Estimates, from a fitted model

Columns: ML-estimated highest optical mode frequency [cm⁻¹]; ML-estimated characteristic Debye temperature [K]; ML-estimated bulk modulus [GPa]
PbClN is 1112 166 38.7
YAl3(LaO3)4 [R32] is 767 511 171
RbNb2Ge3BiO13 is 1002 361 72
Fe2O5Te0.7Se0.3 is 869 383 93
Ru3Se8 is 296 319 97
Fe0.67Ni0.33O6Sr2Te is 758 423 148
Ce0.8La0.2O1.915 is 533 441 186
In2NiO4 is 657 409 178
Na2CaSi2O6 is 1033 533 71
TmZn2O4 is 659 409 145
K2Zn2WS6 is 465 202 20.9
Ba5Nb2Zn2Mo2O18 is 865 348 101
Si0.49Pd0.51 is 377 369 163
Er0.4Ca0.6MnO3 is 701 569 182
Fe1.091Al1.7935Re0.1145O4 is 802 655 198
Ti1.9V0.1O3 [R-3c] is 685 650 201
MnTe2Cl [P21/c] is 229 173 24.0
CaMg3Ti4O12 is 795 708 184
PRu2Br9 is 426 128 12.4
Fe5Zn6 is 270 348 119
GdCr3(AsO3)4 is 840 404 80
N0.89B0.6Ba1.4 [P6/mmm] is 1177 193 39.3
RbBa2Si4O10F is 1141 413 67
CuTe2Zr is 217 204 45.8